ML estimates (not first-principles results):

Calculations on GaGeV$_8$S$_{16}$ (#115) with ML-r²SCAN yield a paramagnetic Curie temperature θ$_p$ of 334 K. Calculations on ThV$_2$Fe$_6$O$_{15}$ (#1) with ML-r²SCAN yield a paramagnetic Curie temperature θ$_p$ of -706 K.